Estimates for ideal, clean interfaces

{"compound": "rutile RuO₂(100)/rhombohedral SnSb₂Te₄(0001) junction", "method": "ML-predicted r2SCAN+rVV10", "remark": "this method failed a lab check: work of separation", "work of separation [J/m2]": 0.32}